Formula	Space group	Theory	Remark	Result
GaP$_{0.3125}$Sb$_{0.6875}$/Al$_{0.375}$Ga$_{0.625}$As$_{0.9375}$Sb$_{0.0625}$ heterojunction on InP(001)	-	ML-HSE06 + SOC	this method failed a lab check	VBM of GaSb$_{0.6875}$P$_{0.3125}$ relative to Al$_{0.375}$Ga$_{0.625}$As$_{0.9375}$Sb$_{0.0625}$ 0.4 eV
Fe6Ni3H2Pd	P63/mcm	ML-r²SCAN	-	predicted E$_{gap}$ 0.0 eV